README: all listed values are machine-learned estimates of what the stated method would give and should not be cited as calculations or measurements. Some random noise has been added.

For an extra F atom between lattice sites as a nearest neighbour of Be substituting for Si in SiGe, we find the estimated HSE06 neutral-pair binding energy (positive when the pair is more stable than its separate neutral parts) to be 1.1 eV.
Estimated r2SCAN | one Hf atom in an interstitial position placed at the CoSi2 (fluorite type)-on-Si(111) interface (remark: an idealized interface) | interface segregation energy (referenced to the dopant inside the semiconductor, negative if the best interface site attracts it) | about -1.52 eV
In estimated r2SCAN, the interface segregation energy associated with the Hf5Sn3 (relaxed from COD 1523285)/SiGe(001) heterointerface hosting the Sb_Si substitutional defect (remark: an idealized interface) is about -1.02 eV.
Question: For a substitutional Be atom at the buried interface of amorphous ScTaO4-covered SiGe(001) (remark: an idealized interface; a learned potential made the glass), what is the segregation energy (dopant energy at the best interface site minus that inside the semiconductor) in estimated r2SCAN? Answer: -1.0 eV.
Result for the Zn_i defect with the C_i defect as its nearest neighbour in La2O3 (P-3m1), estimated HSE06 level, neutral-pair binding energy: 3.9 eV.
In the case of the first-neighbour pair formed by Cl occupying one O site and substitutional F on the O site in Si2N2O, the neutral complex binding energy from estimated HSE06 is about 0.7 eV.
We consider the first-neighbour pair formed by the Pd-on-Sn substitution and substitutional Br on the O site in SnO, for which the estimated HSE06 association energy (energy released on pairing, with all species neutral) is about 2.7 eV.
The estimated HSE06 data give the neutral-pair binding energy (positive when the pair is more stable than its separate neutral parts) for substitutional P on the O site and Ge at a site normally held by Y on neighbouring sites in bixbyite Y2O3 as 5.15 eV.
We report the estimated HSE06 sequential binding energy (energy with which the preformed neutral cluster holds one further neutral interstitial) for the defect in Si made by adding an interstitial Ag atom to a monovacancy with three Te substituted in its first shell as 2.34 eV.
Checked the estimated r2SCAN interfacial work of separation for the Fe(110)/SrF2(111) (fluorite structure) stack with 3.5 atoms/nm² of C between the layers (remark: not checked against measurements) and got about 0.28 J/m².
The table lists the estimated HSE06 association energy (energy released on pairing, with all species neutral) for an added B atom on top of the layer as a nearest neighbour of an adsorbed Mo atom in monolayer WSe2 as 2.6 eV.
The dopant segregation energy for the Al_i defect at the boundary between SiGe(001) and a film of amorphous Dy2O3 (remark: an idealized interface; a learned potential made the glass), according to estimated r2SCAN, is -5.11 eV.
The short answer is that the estimated HSE06 pair binding energy (energy of the isolated neutral defects minus that of the neutral pair) for the N_i defect immediately neighbouring one Zr atom in an interstitial position in Ge (Fd-3m) is 2.85 eV.
The segregation energy per atom (most stable interface position minus a position inside the semiconductor) obtained with estimated r2SCAN for Pd at an interstitial site at the TiSi (FeB type)/Ge(111) interface (remark: an idealized interface) is -1.5 eV.
The energy of segregation (dopant at the optimal interface site minus dopant in the semiconductor) for one Ni atom in an interstitial position at the interface of Si(111) with an overlayer of Ti3Ga (remark: an idealized interface), according to estimated r2SCAN, is -1.4 eV.
What does estimated r2SCAN give for the best-site segregation energy of substitutional Al at an interface site in the NiSi2 (fluorite type)/Si(110) stack (remark: an idealized interface)? -1.8 eV.
For the interfacial segregation energy of the Ni4B3 (relaxed from COD 1510942)/Si(001) interface with Ga on a host lattice site (remark: an idealized interface), estimated r2SCAN yields about -0.8 eV.
